Rough figures, taken from calculations and perturbed at random.

For the (Ge_{Al} + Li_{Al}) complex in aluminum nitride AlN, approximate DFT (r2SCAN) gives the (0/-) defect level above the top of the valence band as 0.51 eV.
Our approximate r2SCAN+rVV10 with HSE06 band edges estimate of the valence band offset (PbSe relative to TaRuSb) for cubic lead selenide (110) grown on half-Heusler TaRuSb (110) is about -0.28 eV.
The approximate HSE06 + spin-orbit coupling data give the conduction band offset (In0.4375Al0.5625P relative to Hg0.0625Mg0.9375S0.9375Te0.0625) for the Hg0.0625Mg0.9375S0.9375Te0.0625/InAlP (43.75% In) heterojunction grown on Ge(110) (remark: this method failed a lab check: barrier for electrons) as 0.06 eV.
The approximate DFT (r2SCAN) functional places the barrier to migration along the (0 0 1) plane for Ga migration by the vacancy mechanism in AlN (P63mc, wurtzite, on Al's site, paired with a vacancy of Al, charge -3) at 1.78 eV.
Going by approximate r2SCAN+rVV10 with HSE06 band edges, the valence band offset (ZrSeS relative to BiOCl) for a bilayer with bismuth oxychloride on top of ZrSeS (remark: this method failed a lab check: barrier for holes) should be 1.9 eV.
In the case of Sb for Si in plane 4 (site 1, with 4 Si as neighbours) at a contact of amorphous Mo0.33Si0.67 on Si, sample 2, the ΔSBH for electrons from approximate r2SCAN (Ansatz, on VASP's structure, k points: 4, spin orbit: False) is -0.84 eV.
The approximate DFT (r2SCAN) minimum segregation energy for Os in the Ta matrix (T = 700 K) is 0.02 eV.
As for Sn substituting for Ga or In at the In0.25Ga0.75As/GaAs(001) interface (1.56×10¹⁴/cm²), the energy at the Ga site in the seventh atomic layer of GaAs relative to the main interface site with approximate DFT (r2SCAN) comes out at 0.05 eV.
For the binding energy Eb for (Ca_{La}-Mg_{Al})• from Ca_{La}× + Mg_{Al}• (> 0 is attractive) of the (Ca_{La} + Mg_{Al}) complex in rhombohedral LaAlO3 (remark: the host may rearrange around Ca_La–Mg_Al(+1)), approximate PBE0 yields 0.77 eV.
Next is the (Ge_{Si} + Si_{N}) complex in β-Si3N4 (P6_3/m, no. 176) (remark: Ge_Si–Si_N can rearrange into a lower defect), where approximate hybrid DFT (HSE06) puts the metastable (-/2-) defect level below the bottom of the conduction band at about 0.0 eV.
